Estimated by a model fitted to DFT

Within ML-estimated HSE06, the F interstitial next to Be on the W site in tungstenite (tungsten(IV) sulfide) in #194 (remark: shallow levels aren't counted) is found to have a transition level above valence band (-1/-2) of 0.91 eV.

Cu on the Hf site next to C on the O site in ferroelectric orthorhombic hafnium(IV) oxide was studied in ML-HSE06 (remark: shallow levels aren't counted), where its transition level above valence band (-2/-3) equals 3.95 eV.

Within ML-HSE06, the Fe interstitial next to Mo on the Ga site in β-gallium sesquioxide (remark: shallow levels aren't counted) is found to have a transition level above valence band (+4/+3) of 1.42 eV.

Within surrogate HSE06, La on Zr's site next to interstitial O in monoclinic ZrO2 in P21/c (remark: shallow levels aren't counted) is found to have a transition level above valence band (+1/-1) of 1.29 eV.